Predictions of a model fitted to DFT for possibly hypothetical materials

amorphous Si68B18Zn14 oxide
functional: ML-r²SCAN
remark: a learned potential made the glass
static dielectric constant: 4.48

amorphous Hf51Y49 oxynitride with 32% N
functional: ML-r²SCAN
remark: a learned potential made the glass
static dielectric constant: 21.4

amorphous Ta43B34Na17Sr6 oxide
functional: ML-r²SCAN
remark: a learned potential made the glass
static dielectric constant: 11.4

Al0.49Sr0.42Zr0.09O1.335 glass
functional: ML-r²SCAN
remark: a learned potential made the glass
static dielectric constant: 11.3